These notes report only estimates from a machine-learned model of what the named methods would give, not calculations or measurements. Some random noise has been added.

ML-estimated DFT-HSE06 pair binding energy (neutral defects, positive if bound) for a Ni–Mn defect pair (Ni_Si–Mn_i) in zinc blende Si0.5Ge0.5 (an ordered alloy): 2.1 eV.
According to ML-estimated DFT-HSE06, the binding energy (positive if they attract) (between neutral defects) for interstitial Au next to interstitial Cl in diamond-cubic Ge (Fd-3m) equals about 1.2 eV.
ML-estimated DFT-HSE06 predicts the pairing energy (neutral defects, positive = bound) for the Mn–F complex (Mn(i)–F(Ge)) in zinc-blende Si0.5Ge0.5 (an ordered alloy) to be 2.5 eV.
This section concerns a complex of the Nb interstitial and a Li-on-Ge substitution (Nb_i–Li_Ge) in zinc-blende Si0.5Ge0.5 (alloy in an ordered configuration), whose E_b for neutral defects (positive if bound) in ML-estimated DFT-HSE06 is 2.5 eV.
Note that the ML-estimated DFT-HSE06 stepwise interstitial binding energy for the defect in diamond cubic Si made by adding interstitial chlorine to the AlV complex (remark: all defects neutral) is 4.1 eV.
Evaluating the complex binding energy (neutral pair from neutral constituents, positive = bound) for V_Si–Ag_Si in diamond cubic silicon (Fd-3m, no. 227) with ML-estimated DFT-HSE06 gives 2.0 eV.
Question: For the H_Si-Pd_Si associate in zinc-blende Si0.5Ge0.5 (F-43m, ordered alloy), what is the binding energy of the complex (isolated defects minus complex) for neutral defects in ML-estimated DFT-HSE06? Answer: about 1.2 eV.
As for a single copper interstitial held at a vacancy decorated with three Se on adjacent substitutional sites in Ge (remark: all defects neutral), the interstitial trapping energy with ML-estimated DFT-HSE06 comes out at 2.4 eV.
ML-estimated DFT-HSE06 predicts the neutral-interstitial binding energy for a single hydrogen interstitial bound to a monovacancy with two Se substituted in its first shell in diamond cubic Si (Fd-3m) to be 2.2 eV.
Note on the Hf_i defect attached to the SV cluster in Ge: sequential binding energy (energy with which the preformed neutral cluster holds one further neutral interstitial) with ML-estimated DFT-HSE06 is 3.2 eV.
System: the Al_Ge-Fe_Ge associate in zinc-blende SiGe (chemically ordered alloy); functional: ML-estimated DFT-HSE06; complex binding energy (neutral pair from neutral constituents, positive if bound): about 0.25 eV.
